Estimated by a model fitted to DFT

We ran ML-predicted r²SCAN+rVV10 on P-31m Ta₂N(10-10) deposited on P4/nmm ZrSiSe(001) and found that its work of separation is 2.36 J m⁻².

When P4/mmm Sr₂Nb₅O₉(001) deposited on P4₂/nmc HfO₂(001) is calculated with ML-predicted r²SCAN+rVV10 (remark: this method failed a lab check: work of separation), the work of separation is 1.54 J m⁻².